PdCu/c-BN(110) by ML-r2SCAN with HSE06 band edges (remark: this method failed a lab check) → electron barrier 2.92 eV
AuSn/BeTe(001) by ML-r2SCAN with HSE06 band edges (remark: this method failed a lab check) → electron barrier 1.78 eV
RhO₂/Si(110) by ML-r2SCAN with HSE06 band edges (remark: this method failed a lab check) → electron barrier 0.57 eV
GdSi/3C-SiC(110) by ML-r2SCAN with HSE06 band edges (remark: this method failed a lab check; 4f levels left out) → electron barrier 0.60 eV
YB₁₂/BAs(001) by ML-r2SCAN with HSE06 band edges (remark: this method failed a lab check) → electron barrier 1.13 eV
ScPd/6H-SiC(0001) by ML-r2SCAN with HSE06 band edges (remark: this method failed a lab check) → electron barrier 1.12 eV
ScAs/AlGaN₂(0001) by ML-r2SCAN with HSE06 band edges (remark: this method failed a lab check) → electron barrier 1.78 eV
Hf₄CuSi₄/AlGaN₂(0001) by ML-r2SCAN with HSE06 band edges (remark: this method failed a lab check) → electron barrier 1.06 eV
Zr₂Rh/O-terminated diamond(100) by ML-r2SCAN with HSE06 band edges (remark: this method failed a lab check) → electron barrier 3.27 eV
Ni₂In₃/ZnTe(110) by ML-r2SCAN with HSE06 band edges (remark: this method failed a lab check) → electron barrier 1.19 eV
NiGa on GaSb(110) by ML-r2SCAN with HSE06 band edges (remark: this method failed a lab check) → electron barrier 0.34 eV
V4As3 on Si(111) by ML-r2SCAN with HSE06 band edges (remark: this method failed a lab check) → electron barrier 0.49 eV
Mo₂B/Ga₂AsSb(001) by ML-r2SCAN with HSE06 band edges (remark: this method failed a lab check) → electron barrier 0.14 eV
VPd₂/4H-SiC(0001) by ML-r2SCAN with HSE06 band edges (remark: this method failed a lab check) → electron barrier 1.53 eV
NiSi₂/GaN(101̄0) by ML-r2SCAN with HSE06 band edges (remark: this method failed a lab check) → electron barrier 0.72 eV
Ca₅Au₃/α-Ga₂O₃(112̄0) by ML-r2SCAN with HSE06 band edges (remark: this method failed a lab check) → electron barrier 0.35 eV
CuTe/β-Ga₂O₃(001) by ML-r2SCAN with HSE06 band edges (remark: this method failed a lab check) → electron barrier 1.01 eV
Ti₃Rh₅/diamond(110) by ML-r2SCAN with HSE06 band edges (remark: this method failed a lab check) → electron barrier 4.31 eV
Zr2Ga on c-BN(110) by ML-r2SCAN with HSE06 band edges (remark: this method failed a lab check) → electron barrier 3.21 eV
YCu₂/Si(100) by ML-r2SCAN with HSE06 band edges (remark: this method failed a lab check) → electron barrier 0.17 eV
Pd on Si(001) by ML-r2SCAN with HSE06 band edges (remark: this method failed a lab check) → electron barrier 0.58 eV
LaPd3 on CdSe(0001) by ML-r2SCAN with HSE06 band edges (remark: this method failed a lab check) → electron barrier -0.45 eV
HfRu/Si(111), with interfacial S by ML-r2SCAN with HSE06 band edges (remark: this method failed a lab check) → electron barrier 0.43 eV
AuIn2 on AlN(000-1) by ML-r2SCAN with HSE06 band edges (remark: this method failed a lab check) → electron barrier 3.39 eV
LaPt₂/AlSb(001) by ML-r2SCAN with HSE06 band edges (remark: this method failed a lab check) → electron barrier 0.77 eV
Ti3SiC2 on GaAs(110) by ML-r2SCAN with HSE06 band edges (remark: this method failed a lab check) → electron barrier 0.42 eV
YB₁₂/AlGaN₂(0001) by ML-r2SCAN with HSE06 band edges (remark: this method failed a lab check) → electron barrier 1.60 eV
Y₃Ge₅/β-Ga₂O₃(2̄01) by ML-r2SCAN with HSE06 band edges (remark: this method failed a lab check) → electron barrier -0.17 eV
NbNi₃/AlGaAs₂(001) by ML-r2SCAN with HSE06 band edges (remark: this method failed a lab check) → electron barrier 0.95 eV
ZrNi₃/Si(110), with interfacial As by ML-r2SCAN with HSE06 band edges (remark: this method failed a lab check) → electron barrier 0.34 eV
Nb₃Os/SiGe(100) by ML-r2SCAN with HSE06 band edges (remark: this method failed a lab check) → electron barrier 0.54 eV